crystal  symmetry  functional  result
HfIr2  Fd-3m  ML-r²SCAN  plasma frequency 3.50 eV
Nb2InC  Cmcm  ML-r²SCAN  plasma frequency 3.84 eV
orthorhombic BaLaZn₃  #63  ML-r²SCAN  plasma frequency 2.87 eV
trigonal CaCe₃Ga₆Ir₆Sr₇  #156  ML-r²SCAN  plasma frequency 1.71 eV
trigonal GeInO₆Pt  #156  ML-r²SCAN  plasma frequency 1.16 eV
tetragonal Cu₇Pd₂₁Ru₃Sc₃  #123  ML-r²SCAN  plasma frequency 3.28 eV
orthorhombic Eu₂Si  #62  ML-r²SCAN  plasma energy in r2SCAN 0.66 eV
orthorhombic Ca₂Ir₇Sr₂Ti₄Zr  #41  ML-r²SCAN  plasma frequency 2.76 eV
hexagonal AlAs₃Au₃Fe₇U₃  #194  ML-r²SCAN  plasma frequency 1.96 eV
rhombohedral MgRhSrZn  #160  ML-r²SCAN  plasma frequency 4.41 eV
rhombohedral Ag₄Ca₂SrZn  #166  ML-r²SCAN  plasma frequency 4.52 eV
tetragonal Fe₄IrRh₁₅  #123  ML-r²SCAN  plasma frequency 4.33 eV
monoclinic Ge₂LaRu  #11  ML-r²SCAN  plasma frequency 3.48 eV
hexagonal Ag₃Ge₂RhY₃  #189  ML-r²SCAN  plasma frequency 3.06 eV
tetragonal Al₆Co₂₄Nb₃Zn₁₀Zr₉  #82  ML-r²SCAN  plasma energy in r2SCAN 1.63 eV
tetragonal Al₄AuIn₃Sr₂  #115  ML-r²SCAN  plasma frequency 4.11 eV
trigonal MoSe₃SnTe₆V  #156  ML-r2SCAN+rVV10  plasma frequency 1.00 eV
MgCoRhSi  F-43m  ML-r²SCAN  plasma frequency 4.27 eV
orthorhombic Ir₅Mg  #65  ML-r²SCAN  plasma frequency 5.07 eV
tetragonal Na₄O₄Pt  #87  ML-r²SCAN  plasma frequency 1.14 eV
tetragonal Cu₂La₂Sn  #127  ML-r²SCAN  plasma frequency 3.23 eV
orthorhombic CuLaS₄Ti  #74  ML-r²SCAN  plasma frequency 0.32 eV
orthorhombic In₂NiTb  #63  ML-r²SCAN  plasma frequency 3.71 eV
hexagonal Ga₁₆PdPt₄Rh₃  #186  ML-r²SCAN  plasma frequency 3.97 eV
Pr2Pt3AgSi4  P-4m2  ML-r²SCAN  plasma frequency 4.92 eV
tetragonal CuMnZn₂  #123  ML-r²SCAN  plasma frequency 6.22 eV
triclinic Co₁₃Ga₂  #2  ML-r²SCAN  plasma frequency 5.15 eV
monoclinic Fe₂₀Ge₇Y₃₆Zr₂  #6  ML-r²SCAN  plasma frequency 1.04 eV
Ca2Ni3Si2  C2/m  ML-r²SCAN  plasma frequency 3.67 eV
rhombohedral B₆NbTa₂  #166  ML-r²SCAN  plasma frequency 7.74 eV
CaTl2Cu  P4/nmm  ML-r²SCAN  plasma frequency 5.47 eV
KZn2Po2  I4/mmm  ML-r²SCAN  plasma frequency 3.36 eV